Estimates, from a fitted model

For each compound: ML-estimated E_g [electronvolts]; ML-estimated Debye temperature [K]; ML-estimated thermal conductivity [W/(m K)]; ML-estimated compression modulus [GPa]
Gd2GeSeO4 = 3.02 330 2.04 112
CuInS0.31Se1.69 = 1.00 230 2.61 58
Ba4Pr2MnAs2Se11 = 1.42 200 0.60 43.6
La3WO6F3 = 3.94 350 1.87 113
cadmium calcium oxide (Cd0.74Ca0.26O) = 2.79 390 4.74 136
Ag2TiTeO6 = 2.39 320 1.54 112
SmRbGeS4 = 3.14 210 1.08 25.8
AgBS2 = 3.36 280 1.51 79